Machine-learning estimates, not calculations

Task: estimate the ML-predicted r2SCAN+rVV10 result for P4/mbm Nb3Si2(100) on P-3m1 AgScSe2(10-14) (remark: this method failed a lab check: work of separation).
Answer: work of separation 2.07 J/m²

Q: What does ML-predicted r2SCAN+rVV10 give for Y₂Ge₂O₇(001) with a ThSe(100) overlayer (remark: this method failed a lab check: work of separation)?
A: The work of separation is 1.68 J/m².

Q: What does ML-predicted r2SCAN+rVV10 give for CaMg₂As₂(101̄1) with a Ti₄O₅(100) overlayer (remark: this method failed a lab check: work of separation)?
A: The work of separation is 1.12 J/m².

Task: estimate the ML-predicted r2SCAN+rVV10 result for an Al(001)/W₅Si₃(101) (W5Si3 structure) stack (remark: this method has passed no lab check, and failed one on pairs that react).
Answer: work of separation 3.24 J/m²

Q: What does ML-predicted r2SCAN+rVV10 give for P-62m Pt2Ge(10-11) on P63/mmc La(0001)?
A: The work of separation is 3.92 J/m².

Task: estimate the ML-predicted r2SCAN+rVV10 result for Pnma Ir2Si(010) on Pnma Sb2S3(101) (remark: this method failed a lab check: work of separation).
Answer: work of separation 1.63 J/m²

Task: estimate the ML-predicted r2SCAN+rVV10 result for InF₃(011̄2) with a BaAu₂P₄(001) overlayer.
Answer: work of separation 0.92 J/m²

Q: What does ML-predicted r2SCAN+rVV10 give for YTaO₄(010) with a LiTaO₃(112̄0) overlayer?
A: The work of separation is 1.73 J/m².

Task: estimate the ML-predicted r2SCAN+rVV10 result for DyH₂(111) with a V₃Sn(111) overlayer.
Answer: work of separation 2.45 J/m²

Q: What does ML-predicted r2SCAN+rVV10 give for P-3m1 Ta2C(0001) on P42/mnm ZnF2(101) (remark: this method failed a lab check: work of separation)?
A: The work of separation is 2 J/m².

Q: What does ML-predicted r2SCAN+rVV10 give for Cmcm CrB(111) on I4/mmm Hf3Te2(001)?
A: The work of separation is 0.56 J/m².

Q: What does ML-predicted r2SCAN+rVV10 give for Pm-3m NbRh3(100) on I4/mmm TiAl3(101)?
A: The work of separation is 4.64 J/m².

Q: What does ML-predicted r2SCAN+rVV10 give for Ag(100) with a Bi(0001) overlayer?
A: The work of separation is 1.02 J/m².

Task: estimate the ML-predicted r2SCAN+rVV10 result for SrSn₂As₂(0001) with a Ta₄AlC₃(0001) overlayer.
Answer: work of separation 1.75 J/m²

Q: What does ML-predicted r2SCAN+rVV10 give for Ti₃Al(202̄1) with a Pd₃S(001) overlayer?
A: The work of separation is 3.84 J/m².

Task: estimate the ML-predicted r2SCAN+rVV10 result for Nb₅Se₄(110) with a cubic La(111) overlayer.
Answer: work of separation 1.98 J/m²

Q: What does ML-predicted r2SCAN+rVV10 give for HfB₁₂(111) with a Ti₂InN(0001) overlayer?
A: The work of separation is 8.59 J/m².

Q: What does ML-predicted r2SCAN+rVV10 give for V₂GaC(0001) with a Hf₂Ge(112) overlayer?
A: The work of separation is 4.11 J/m².

Q: What does ML-predicted r2SCAN+rVV10 give for Ti₃InN(110) with a TiN(100) overlayer?
A: The work of separation is 3.55 J/m².

Q: What does ML-predicted r2SCAN+rVV10 give for an Ag(111)/KBr(110) (rock salt structure) stack (remark: this method failed a lab check: a work of adhesion's change between two substrates)?
A: The work of separation is 0.41 J/m².

Q: What does ML-predicted r2SCAN+rVV10 give for cubic GeTe(100) with a LaNi₂(100) overlayer (remark: this method failed a lab check: work of separation)?
A: The work of separation is 2.19 J/m².

Q: What does ML-predicted r2SCAN+rVV10 give for Pm-3m Ti3AlN(110) on I4/mmm Pt2Si(100)?
A: The work of separation is 4.8 J/m².

Task: estimate the ML-predicted r2SCAN+rVV10 result for Fm-3m KI(100) on Fm-3m SrSe(100).
Answer: work of separation 0.23 J/m²

Q: What does ML-predicted r2SCAN+rVV10 give for SrH₂(100) with a La₂SiO₅(100) overlayer?
A: The work of separation is 0.96 J/m².

Q: What does ML-predicted r2SCAN+rVV10 give for Pm-3m TiRu(110) on F-43m AgI(110) (remark: this method failed a lab check: work of separation)?
A: The work of separation is 1.64 J/m².

Q: What does ML-predicted r2SCAN+rVV10 give for WS₂(0001) with a FeCo(110) overlayer (remark: this method failed a lab check: work of separation)?
A: The work of separation is 1.13 J/m².

Q: What does ML-predicted r2SCAN+rVV10 give for Pm-3m LaSn3(110) on Pnma Pd3B(001)?
A: The work of separation is 2.25 J/m².

Task: estimate the ML-predicted r2SCAN+rVV10 result for a Tl(0001)/BeO(112̄0) (wurtzite structure) stack (remark: this method failed a lab check: a work of adhesion's change between two substrates).
Answer: work of separation 0.39 J/m²

Q: What does ML-predicted r2SCAN+rVV10 give for BaO₂(001) with a NiSi₂(111) overlayer (remark: this method failed a lab check: work of separation)?
A: The work of separation is 2.18 J/m².

Q: What does ML-predicted r2SCAN+rVV10 give for Y₅Si₃(0001) with an InTe(111) overlayer?
A: The work of separation is 2.36 J/m².

Task: estimate the ML-predicted r2SCAN+rVV10 result for Bi₂Te₃(0001) with a tetragonal GeO₂(100) overlayer.
Answer: work of separation 0.21 J/m²

Task: estimate the ML-predicted r2SCAN+rVV10 result for Pmn21 Cu2HgSiSe4(010) on C2/c GdNbO4(22-1).
Answer: work of separation 0.67 J/m²